Estimates, from a fitted model

# ML-estimated bandgap [electron-volts]; ML-estimated Debye temperature [K]
As6Ba3Dy2O24P2 | 4.97, 354
Er4Zn2Ir2S11 | 1.78, 273
Ba0.02Sr1.98MgP2 | 1.89, 318
CdI1.92Br0.08 | 3.48, 124
Sr0.25Ca0.75SiO3 | 7.09, 556
SrF4 | 3.87, 267
Ag3As5Cd3Ga2 | 0.42, 203
NaIn3Te5 | 1.39, 140
Mn0.04Cu0.96I | 2.99, 167
BaLaTe3 | 1.21, 169
Li2EuGeTe4 | 1.38, 169
Er0.9Yb0.1AlO3 (space group Pnma) | 6.22, 598
CuGa0.42In0.58Te2 | 1.12, 208
K2.82Cs0.18Sb | 1.07, 171
Ge0.9Si0.1O2 | 5.14, 415
Na3InSb1.95P0.05 | 0.79, 198